Within ML-r2SCAN+rVV10, orthorhombic Rb₂CuTaS₄ [No. 70] is found to have a mean electron mass of 2.4 electron masses.

monoclinic TaWO₅ [No. 15] was studied in ML-r2SCAN+U, where its mean electron mass equals 0.8 electron masses.

orthorhombic Ba₃Nb₂VO₉ [No. 39] was studied in ML-r2SCAN, where its mean electron mass equals 1.0 electron masses.

Within ML-r2SCAN+rVV10, trigonal ordered Cs₀.₅K₀.₅CdSb [No. 164] is found to have a mean electron mass of 0.08 electron masses.

tetragonal RbSbCl₂F₄ [No. 84] was studied in ML-r2SCAN, where its mean electron mass equals 1.0 electron masses.

orthorhombic CsNaNbOF₅ [No. 60] was studied in ML-r2SCAN, where its mean electron mass equals 32 electron masses.

Within ML-r2SCAN, monoclinic BaAl₂O₂(OH)₄ [No. 15] is found to have a mean electron mass of 0.5 electron masses.

Within ML-r2SCAN, orthorhombic CaZr₂TeO₈ [No. 65] is found to have a mean electron mass of 0.7 electron masses.